1. Ca₃Ga₂S₆ [R3, No. 146]: ML-r²SCAN+rVV10 cohesive energy 4.46 eV atom⁻¹
2. Th3Sc2S2 [R-3m]: ML-r2SCAN cohesive energy 5.62 eV atom⁻¹